Estimates from a network trained on simulations for real and hypothetical materials (not first-principles results):

ML-r²SCAN+rVV10 run on Sr3Pt2Pd2Sb4 (space group P-3m1, #164) finished: reflectance at 450 nm = 38.3 %